Formula, Theory, Interface energy [J/m²]
Nb3Au on AlN(000-1), ML-r2SCAN meta-GGA, 2.15
Nb3Ga/β-Ga2O3(010) stack, ML-r2SCAN meta-GGA, 0.76
FeB4/ZnO(000-1) stack, ML-r2SCAN meta-GGA, 0.66
HfZn2 on Ge(001), ML-r2SCAN meta-GGA, 0.47
Au3Cu/Ge(110) stack, ML-r2SCAN meta-GGA, 0.59
ZrNi on CdSe(0001), ML-r2SCAN meta-GGA, -0.43
SrVO3 on 3C-SiC(001), ML-r2SCAN meta-GGA, -1.21
ScAl3/CdZnTe2(001) stack, ML-r2SCAN meta-GGA, 0.44